Estimates for ideal, clean interfaces

Task: estimate the ML-predicted r2SCAN+rVV10 result for a hexagonal Zr(0001)/orthorhombic Cu2SnTe3(010) stack.
Answer: work of separation per unit area 2.3 J/m2

Task: estimate the ML-predicted r2SCAN+rVV10 result for a trigonal Ti3O(10-10)/CsCl-type ErMg(111) stack.
Answer: work of separation per unit area 2.83 J/m2

Q: What does ML-predicted r2SCAN+rVV10 give for a double perovskite Ca3WO6(001)/cubic PbSe(110) stack?
A: The work of separation per unit area is 0.69 J/m2.

Q: What does ML-predicted r2SCAN+rVV10 give for a tetragonal Sr4As2O(001)/rhombohedral AlF3(01-12) stack?
A: The work of separation per unit area is 0.59 J/m2.

Task: estimate the ML-predicted r2SCAN+rVV10 result for a hexagonal BaNiO3(10-10)/monoclinic In2Ge2O7(110) stack.
Answer: work of separation per unit area 0.55 J/m2

Q: What does ML-predicted r2SCAN+rVV10 give for a cubic V3Ge(110)/M-GdNbO4(110) stack (remark: this method failed a lab check: work of separation)?
A: The work of separation per unit area is 2.04 J/m2.

Q: What does ML-predicted r2SCAN+rVV10 give for Ca(111) on NaTaO3(010) (orthorhombic perovskite structure) (remark: this method failed a lab check: a work of adhesion's change between two substrates)?
A: The interface separation energy is 1.07 J/m2.

Task: estimate the ML-predicted r2SCAN+rVV10 result for the TiO2(100) (rutile structure)–Cu(001) interface (remark: this method failed a lab check: a work of adhesion's change between two substrates).
Answer: interface separation energy 0.92 J/m2

Task: estimate the ML-predicted r2SCAN+rVV10 result for a WC-type ZrTe(11-20)/cubic K2PdCl6(111) stack (remark: this method failed a lab check: work of separation).
Answer: work of separation per unit area 1.8 J/m2

Task: estimate the ML-predicted r2SCAN+rVV10 result for a body-centered cubic V(100)/tetragonal PdHg(101) stack.
Answer: work of separation per unit area 3.24 J/m2

Task: estimate the ML-predicted r2SCAN+rVV10 result for the Si-terminated Mo3Si(110) (A15 type)–Sr(001) interface (remark: this method has passed no lab check, and failed one on pairs that react).
Answer: interface separation energy 2.06 J/m2

Task: estimate the ML-predicted r2SCAN+rVV10 result for the LaPO4(010) (monazite type)–Sr(001) interface (remark: this method failed a lab check: a work of adhesion's change between two substrates).
Answer: interface separation energy 0.64 J/m2